Surrogate-model predictions

Formula & Method & Remark & Interfacial work of separation [J/m²] \\
\hline
PtSn2 (111)/FeBO3 (0001) interface & ML-estimated r2SCAN+rVV10 & this method failed a lab check: work of separation & 1.07 \\
Fm-3m Ir2P(110) on Pnma Ir2Si(100) & ML-estimated r2SCAN+rVV10 & - & 3.91 \\
RuP2 (010)/monoclinic HfZrO4 (102) [ferroelectric hafnia (210)] interface & ML-estimated r2SCAN+rVV10 & - & 1.19 \\
NiF2 (100)/LaGaO3 (001) interface & ML-estimated r2SCAN+rVV10 & - & 1.74 \\